formula & symmetry & functional & R(633 nm) [%] \\
\hline
RhCu2Mn & I4/mmm & ML-r2SCAN meta-GGA & 59.8 \\
Ca$_{4}$IrIn & F-43m & ML-r2SCAN meta-GGA & 57.8 \\
BaScIr$_{2}$Ga$_{2}$ & P1 & ML-r2SCAN meta-GGA & 49.9 \\
Ag$_{2}$ZnAl & Pmm2 & ML-r2SCAN meta-GGA & 72.1 \\
Hf2AlV3 & Amm2 & ML-r2SCAN meta-GGA & 57.8 \\
SiBi$_{6}$Pd$_{29}$Se$_{6}$ & C2/m & ML-r2SCAN meta-GGA & 57.9 \\
Pt$_{4}$AuZn & Cmmm & ML-r2SCAN meta-GGA & 67.6 \\
Sr$_{2}$Cu$_{2}$Ge & Immm & ML-r2SCAN meta-GGA & 57.1 \\
Ca$_{4}$PdSb$_{3}$ & Pmm2 & ML-r2SCAN meta-GGA & 37.5 \\
Sc$_{2}$Au$_{4}$Ga$_{3}$Al & P-4m2 & ML-r2SCAN meta-GGA & 52.2 \\
Sr$_{5}$Zn$_{6}$ & Cmmm & ML-r2SCAN meta-GGA & 69.7 \\
Pt$_{7}$InP$_{2}$ & I4/mmm & ML-r2SCAN meta-GGA & 58.0 \\
Sc$_{4}$Rh$_{3}$ & P6/mmm & ML-r2SCAN meta-GGA & 56.5 \\
Cu$_{2}$SnGa & Fm-3m & ML-r2SCAN meta-GGA & 78.9 \\
La$_{3}$Ga$_{9}$Sb$_{2}$ & Immm & ML-r2SCAN meta-GGA & 65.7 \\
Y$_{4}$Ti$_{2}$InCo$_{5}$Au$_{4}$ & C2/m & ML-r2SCAN meta-GGA & 54.8 \\
Mg$_{8}$NiAg$_{2}$ & C2/m & ML-r2SCAN meta-GGA & 74.5 \\
BaTiS$_{3}$ & P6$_{3}$/mmc & ML-r²SCAN+rVV10 & 29.5 \\
HfTiPd4 & C2/m & ML-r2SCAN meta-GGA & 43.7 \\
Pd6Sn2Se & P-62m & ML-r2SCAN meta-GGA & 60.6 \\
ErCoB & P4/nmm & ML-r2SCAN meta-GGA & 50.9 \\
VMnRu & P-62m & ML-r2SCAN meta-GGA & 61.8 \\
Al$_{2}$Pd$_{5}$U & No. 139 & ML-r2SCAN meta-GGA & 49.8 \\
Sc$_{4}$Ir$_{4}$Pd$_{3}$Ru$_{4}$ & Cm & ML-r2SCAN meta-GGA & 63.9 \\